To the reader: each result here is what a machine-learned model estimates the named functional would give, not a calculation or measurement. Some random noise has been added.

If you need the Eb for neutral defects (positive = bound) for the Pdᵢ–Hᵢ complex in diamond-cubic germanium, surrogate HSE06 gives 1.4 eV.
In the surrogate HSE06 description of a Pt interstitial adjacent to an O interstitial in zinc-blende Si0.5Ge0.5 (ordered arrangement of the alloy atoms), the Eb for neutral pair from neutral constituents (positive if bound) is about 0.76 eV.
With the surrogate HSE06 functional, the association energy for neutral defects (energy cost of separating the pair) for the complex formed by vanadium on the Ge site and Be on the Si site in zinc-blende Si0.5Ge0.5 (ordered alloy) works out to 0.9 eV.
Surrogate HSE06 puts the binding energy of the complex for neutral pair from neutral constituents (isolated defects minus complex) for an indium–hafnium defect pair (In_Ge–Hf_Ge) in Ge (germanium) at -0.56 eV.
What does surrogate HSE06 give for the cluster binding energy (isolated neutral vacancy and dopants minus the neutral cluster) of the P2Sb2V cluster in diamond cubic Si (Fd-3m)? 6.93 eV.
The surrogate HSE06 number for the incremental binding energy (separate cluster and interstitial minus the combined complex, all neutral) of germanium containing a single Au interstitial attached to the vacancy-dopant cluster Sn4V is 2.84 eV.
The table lists the surrogate HSE06 binding energy (positive if they attract) (between neutral defects) for a substitutional Bi impurity at the Si site next to an interstitial Sc atom in zinc-blende Si0.5Ge0.5 (F-43m, atomically ordered alloy) as 0.4 eV.
With exchange and correlation described by surrogate HSE06, the interstitial trapping energy (energy before capture minus energy after, neutral charge states throughout) for diamond-cubic Ge containing an interstitial Nb atom attached to a dopant-vacancy complex of composition Se2V is 2.4 eV.
Estimated Eb (positive means attraction) for neutral defects for a Bi_Ge-La_Ge pair in zinc-blende Si0.5Ge0.5 (an ordered alloy) (surrogate HSE06): about 0.84 eV.
